ML-r2SCAN predicts that HfZrNb$_2$Sn$_2$ in I4mm has a compression modulus of 134 GPa.
ML-r2SCAN gives Ra$_5$Pd$_4$Te in Immm a compression modulus of 28.7 GPa.
ML-r2SCAN predicts that NaLiUSe$_3$ in C2/m has a compression modulus of 35.5 GPa.
ML-r2SCAN predicts that Ca$_2$Mg$_3$Be$_2$Zn$_3$O$_{10}$ in P$\bar{4}$m2 has a compression modulus of 154 GPa.
ML-r2SCAN gives Sc4CoRh2 in P4/mmm a compression modulus of 105 GPa.
ML-r²SCAN+rVV10 gives Rb6ZnS4 in P63mc a compression modulus of 22.9 GPa.
ML-r2SCAN gives Y$_3$Cu$_4$Ga$_2$ in C2/m a compression modulus of 86 GPa.
ML-r²SCAN+rVV10 predicts that C$_{16}$H$_{10}$SrCl$_2$N$_{10}$S$_2$ in P$\bar{1}$ has a compression modulus of 14.5 GPa.
ML-r2SCAN predicts that Co$_5$Ni$_3$ in Pm$\bar{3}$m has a compression modulus of 214 GPa.
ML-r2SCAN gives Sc$_7$Pd$_2$Se$_2$ in Imm2 a compression modulus of 84 GPa.
ML-r2SCAN predicts that TiCoC in P-62m has a compression modulus of 261 GPa.
ML-r²SCAN+U predicts that FeCu2Ti3(AsO4)6 in P1 has a compression modulus of 102 GPa.
ML-r²SCAN+rVV10 gives Y$_2$ZnRu$_3$ in R$\bar{3}$m a compression modulus of 155 GPa.
ML-r2SCAN gives Ca$_3$Cd$_2$Ge$_4$N$_2$O$_{10}$ in P1 a compression modulus of 95 GPa.
ML-r²SCAN+rVV10 gives La$_{35}$Sn$_{11}$Sb$_{14}$ in P$\bar{3}$ a compression modulus of 54 GPa.
ML-r2SCAN predicts that Ca$_{15}$Sn$_{16}$TeO$_{48}$ in P1 has a compression modulus of 155 GPa.
ML-LDA gives SrNi$_3$Rh$_3$Al$_4$ in P$\bar{6}$m2 a compression modulus of 151 GPa.
ML-r2SCAN gives Al2Zn3Pd2 in C2/m a compression modulus of 123 GPa.
ML-r2SCAN predicts that HfMo2O8 in C2/m has a compression modulus of 27.4 GPa.
ML-r2SCAN gives CrFe$_2$Co$_6$B$_2$P$_3$ in C2 a compression modulus of 220 GPa.
ML-r2SCAN predicts that Ca3Pd10Pb3Au17 in Pmn21 has a compression modulus of 119 GPa.
ML-r2SCAN predicts that NbVO5 in P4/nmm has a compression modulus of 91 GPa.
ML-r2SCAN gives Ti2OsO2 in C2/m a compression modulus of 230 GPa.
ML-r²SCAN+U predicts that Sr$_3$Ni$_5$MoAs$_6$O$_{26}$ in P$\bar{1}$ has a compression modulus of 82 GPa.
ML-r2SCAN gives Ni$_2$SrAs$_2$ in C2/m a compression modulus of 77 GPa.
ML-r2SCAN predicts that K2BaSrP2 in P-1 has a compression modulus of 22.9 GPa.
ML-r²SCAN+U gives BaSm$_2$B$_5$NO$_{10}$ in Pna2$_1$ a compression modulus of 119 GPa.
ML-r2SCAN gives Pd$_4$CuSb in Cmmm a compression modulus of 164 GPa.
ML-r2SCAN predicts that Li$_2$Zn(OH)$_4$ in P2$_1$/c has a compression modulus of 35.6 GPa.
ML-r2SCAN gives SrPtCuGe$_2$ in Amm2 a compression modulus of 92 GPa.
ML-PBEsol predicts that W$_4$CrCo$_6$Si in R$\bar{3}$m has a compression modulus of 317 GPa.
ML-r2SCAN predicts that MgRh$_2$Ga$_2$ in P4/mbm has a compression modulus of 152 GPa.